Surrogate-model predictions

Task: estimate the ML-DFT-HSE06 result for a S–P defect pair (SO–PO) in wurtzite ZnO.
Answer: binding energy for (P$_{\mathrm{O}}$–S$_{\mathrm{O}}$)[+] formed from P$_{\mathrm{O}}$[+] + S$_{\mathrm{O}}$[0] (positive means attraction) 0.57 eV